{"formula": "Tl2FeF4", "sg": "#47", "xc": "ML-r2SCAN+U", "bulk modulus [GPa]": 43.3}